Neural-network predictions for possibly hypothetical materials:

We ran ML-DFT-r2SCAN on Li<sub>6</sub>O(AsO<sub>4</sub>)Cl [F-43m] and found that its Debye temperature θ<sub>D</sub> from the average phonon frequency is 740 K.